Estimated by a model fitted to DFT

Formula	Space group	System	Theory	Remark	Result
monoclinic hafnia	-	complex of In substituting for Hf and Y substituting for Hf	estimated HSE06	-	binding energy (positive if they attract) (In_Hf(+1) + Y_Hf(0) → In_Hf–Y_Hf(+1)) 0.99 eV
theta-aluminum oxide	-	complex of C substituting for O and an interstitial vanadium atom	estimated HSE06	-	binding energy (positive if they attract) (C_O(+2) + vanadium_i(+2) → C_O–vanadium_i(+4)) -0.94 eV
A-lanthana	-	complex of C substituting for O and Ni substituting for La	ML-estimated HSE06	-	binding energy (positive if they attract) (C_O(+2) + Ni_La(-1) → C_O–Ni_La(+1)) 2.32 eV
wurtzite GaN	P63mc	Ag on Ga's site next to As on N's site	ML-estimated HSE06	shallow levels aren't counted	transition level below conduction band (0/-1) 1.81 eV
3C-silicon carbide	F-43m, #216	complex of Ge substituting for Si and P substituting for Si	ML-predicted HSE06	-	binding energy (positive if they attract) (between neutral defects) -0.01 eV
B1 magnesium oxide	-	complex of Al substituting for Mg and an interstitial Ni atom	ML-HSE06	shallow levels aren't counted	transition level above valence band (+1/0) 6.35 eV
low quartz (silica)	-	complex of an interstitial F atom and an interstitial Li atom	estimated HSE06	-	binding energy (positive if they attract) (between neutral defects) 6.88 eV
c-silicon	-	complex of an Ag substitutional and a Se substitutional	surrogate HSE06	-	binding energy (positive if they attract) (Ag_Si(-1) + Se_Si(0) → Ag_Si–Se_Si(-1)) 2.07 eV
β-gallium(III) oxide	C2/m, #12	vacancy-assisted diffusion of substitutional I on O sites, q = +3	ML-r2SCAN	-	migration barrier 2.43 eV
baddeleyite (zirconium dioxide)	-	complex of Hf substituting for Zr and the Zr self-interstitial	surrogate HSE06	-	binding energy (positive if they attract) (Fermi level at the host's own trapped hole's level) 0.2 eV
cubic zinc sulphide	-	complex of Nb substituting for Zn and an interstitial F atom	ML-HSE06	-	binding energy (positive if they attract) (between neutral defects) 2.79 eV